These calculated values have been blurred a little, so none is exact

approximate HSE06 gives a nearest-neighbor pair of an O_i interstitial and substitutional In on the Si sublattice in diamond cubic Si (space group Fd-3m) a binding energy associated with In_Si(0) + O_i(0) → In_Si–O_i(0) of 0.04 eV.

approximate HSE06 predicts that Ca on Ga's site next to interstitial H in wurtzite GaN has an energy lowering upon pairing, Ca_Ga(0) + H_i(+1) → Ca_Ga–H_i(+1) of 1.26 eV.

approximate HSE06 gives a nearest-neighbor pair of the Al vacancy and C at an Al site in α-Al2O3 (remark: v_Al can rearrange into a lower defect) a binding energy for all-neutral constituents of 4.9 eV.

approximate HSE06 gives the Al_La-Hf_La complex in hexagonal La2O3 (space group P-3m1) (remark: a level of Hf_La(0) may be missing) a binding energy (positive if they attract) (between neutral defects) of 0.1 eV.

approximate HSE06 predicts that N on the As sublattice adjacent to Sn at a site normally held by Ga in zinc-blende GaAs has a binding energy at E_F = the valence band's top of -0.04 eV.

approximate HSE06 gives N occupying one Se site with the Mo_W substitutional defect as its nearest neighbour in bulk 2H-WSe2 a binding energy (positive if they attract) (Mo_W(0) + N_Se(-1) → Mo_W–N_Se(-1)) of 0.19 eV.

approximate HSE06 predicts that a nearest-neighbor pair of silicon replacing a boron atom and substitutional silicon on the arsenic sublattice in zinc-blende BAs has a binding energy for all-neutral constituents of 2.88 eV.

approximate HSE06 gives the first-neighbour pair formed by substitutional Mg on the Si site and one Na atom in an interstitial position in alpha-quartz SiO2 (remark: the host may rearrange around Mg_Si–Na_i(+1); the host may rearrange around Mg_Si(0)) a binding energy of the +1 complex of 0.72 eV.

approximate HSE06 gives the Al_Ga-O_i complex in monoclinic Ga2O3 a binding energy (positive if they attract) (Al_Ga(0) + O_i(+1) → Al_Ga–O_i(+1)) of 0.3 eV.

approximate HSE06 predicts that the Ge_Si-V_Si pair in 4H-SiC (remark: Ge_Si–v_Si(0) can rearrange into a lower defect; Ge_Si–v_Si can rearrange into a lower defect; v_Si can rearrange into a lower defect) has a binding energy of the 0 complex of 0.22 eV.

approximate HSE06 predicts that the W-on-Hf substitution paired with a vacancy on the Hf sublattice at nearest-neighbour distance in monoclinic HfO2 (space group P21/c) (remark: W_Hf–v_Hf(+2) can rearrange into a lower defect; the host may rearrange around W_Hf–v_Hf(+2); a lower state of W_Hf–v_Hf(+2) may be missing; W_Hf–v_Hf can rearrange into a lower defect; v_Hf(+1) can rearrange into a lower defect; the host may rearrange around v_Hf(+1); a lower state of v_Hf(+1) may be missing) has a binding energy evaluated at the host's own trapped hole's level of -0.77 eV.

approximate HSE06 gives the Hf_In-Mo_In complex in bixbyite In2O3 (space group Ia-3) an association energy for Hf_In(+1) + Mo_In(+1) → Hf_In–Mo_In(+2) of -0.26 eV.